A machine-learned model estimated all of the following values to approximate the stated functional; they are not calculations or measurements. Some random noise has been added.

In this work, the neutral-state binding energy for the 1NN complex of a vacancy on the As sublattice with an extra Zr atom between lattice sites in GaAs at the estimated HSE06 level is 2.5 eV.
[estimated HSE06] The defect-pair binding energy for the F_i defect captured by a single Si vacancy in SiGe (F-43m) (remark: all defects neutral) is about 2.0 eV.
The table lists the estimated HSE06 neutral-pair binding energy for a pair of adjacent defects in rock-salt MgO comprising substitutional Sc on the Mg site and Br occupying one O site as about 0.0 eV.
We report the estimated r2SCAN relaxed work of separation (impurity left on the energetically preferred surface) for Al(111) in contact with tetragonal zirconia-type HfO2(101) across an interface containing Ti at an areal density of 6.7 nm^-2 (remark: not checked against measurements) as 1.7 J/m2.
What does estimated r2SCAN give for the interfacial segregation energy (energy at the preferred interface site, taking the semiconductor interior as zero) of In at a site normally held by Si located at the Si(001)/amorphous HfO2 boundary (remark: an idealized interface; a learned potential made the glass)? about 0.4 eV.
With the estimated HSE06 functional, the binding energy (neutral pair relative to its separate neutral parts, positive if bound) for a complex of a vacancy and Be at a site normally held by Si at nearest-neighbour separation in silicon works out to about 2.0 eV.
In this work, the binding energy (separated minus paired, all defects neutral) for a defect pair in Si (Fd-3m) with one Au atom in an interstitial position next to substitutional In at the estimated HSE06 level is 1.0 eV.
Going by estimated HSE06, the defect-pair binding energy (all species neutral, positive for attraction) for SnO2 containing Ti occupying one Sn site and an extra Co atom between lattice sites as nearest neighbours should be about 0.9 eV.
We consider the defect in germanium made by adding Zn at an interstitial site to a cluster of four Sn substituted next to a vacancy (remark: all defects neutral), for which the estimated HSE06 incremental interstitial binding energy is about 2.64 eV.
For the pair stabilization energy (energy saved by combining two neutral defects into a neutral complex) of a vacant O site paired with Cu substituting for Zr at nearest-neighbour distance in ZrO2 (P21/c), estimated HSE06 yields 5.86 eV.
The pair dissociation energy (energy needed to split the neutral pair into isolated neutral defects) obtained with estimated HSE06 for Sr at a site normally held by Si and one B atom in an interstitial position side by side in hafnon, HfSiO4 is 9.4 eV.
According to estimated HSE06, the pair binding strength (energy by which the neutral pair lies below its separate neutral constituents) for one Cu atom in an interstitial position directly beside an interstitial O atom in wurtzite BeO equals about 4.7 eV.
